amorphous SiO2/HfO2 with a mixed-oxide dipole layer (75% Ag, 25% Ta) was studied in ML-r²SCAN (remark: a learned potential made the glass; this method failed a lab check; the HfO2 is largely crystalline), where its threshold voltage shift equals -0.857 V.
amorphous SiO2/HfO2 with a mixed-oxide dipole layer (50% B, 50% Ta, 10.9×10¹⁴ cations/cm²) was studied in ML-r²SCAN (remark: a learned potential made the glass; this method failed a lab check; the HfO2 is largely crystalline), where its threshold voltage shift equals -0.218 V.
amorphous SiO2/HfO2 with an oxide layer of 75% Ga and 25% P was studied in ML-r²SCAN (remark: a learned potential made the glass; this method failed a lab check; the HfO2 is largely crystalline), where its threshold voltage shift equals -0.002 V.
amorphous SiO2/HfO2 with an oxide layer of 75% Na and 25% Al was studied in ML-r²SCAN (remark: a learned potential made the glass; this method failed a lab check; the HfO2 is largely crystalline), where its threshold voltage shift equals -1.206 V.
amorphous SiO2/HfO2 with a mixed-oxide dipole layer (75% Al, 25% Rb) was studied in ML-r²SCAN (remark: a learned potential made the glass; this method failed a lab check; the HfO2 is largely crystalline), where its threshold voltage shift equals -0.569 V.
Within ML-r²SCAN, amorphous SiO2/HfO2 with a mixed-oxide dipole layer (50% Ge, 50% Na) (remark: a learned potential made the glass; this method failed a lab check; the HfO2 is largely crystalline) is found to have a threshold voltage shift of -0.867 V.
Within ML-r²SCAN, amorphous SiO2/HfO2 with a mixed-oxide dipole layer (75% Be, 25% Ti) (remark: a learned potential made the glass; this method failed a lab check; the HfO2 is largely crystalline) is found to have a threshold voltage shift of 0.117 V.
Within ML-r²SCAN, amorphous SiO2/HfO2 with an oxide layer of Tb (remark: a learned potential made the glass; this method failed a lab check; the HfO2 is largely crystalline) is found to have a threshold voltage shift of -0.410 V.
amorphous SiO2/HfO2 with a mixed-oxide dipole layer (75% Ac, 25% Li) was studied in ML-r²SCAN (remark: a learned potential made the glass; this method failed a lab check; the HfO2 is largely crystalline), where its threshold voltage shift equals -0.701 V.
amorphous SiO2/HfO2 with a mixed-oxide dipole layer (75% B, 25% Pm) was studied in ML-r²SCAN (remark: a learned potential made the glass; this method failed a lab check; the HfO2 is largely crystalline), where its threshold voltage shift equals -0.295 V.
amorphous SiO2/HfO2 with an oxide layer of 75% Ac and 25% Ga was studied in ML-r²SCAN (remark: a learned potential made the glass; this method failed a lab check; the HfO2 is largely crystalline), where its threshold voltage shift equals -0.498 V.
Within ML-r²SCAN, amorphous SiO2/HfO2 with a mixed-oxide dipole layer (75% Pm, 25% Mg) (remark: a learned potential made the glass; this method failed a lab check; the HfO2 is largely crystalline) is found to have a threshold voltage shift of -0.521 V.